Properties predicted by machine learning for possibly hypothetical materials (not first-principles results)

F-43m YNiSb(110)/Cmce Ba2PdF6(100) junction by ML-r²SCAN+rVV10 (remark: this method failed a lab check) -> work of separation 1.63 J/m²
monoclinic MgKPO4 (space group P21) by ML-r2SCAN meta-GGA -> electronic permittivity 2.26
RbO3 (space group P21/c) by ML-r²SCAN and HSE06 -> static dielectric constant 5.22
Tm3CuO6 (space group P-1) by ML-HSE06 hybrid DFT -> static dielectric constant 14.9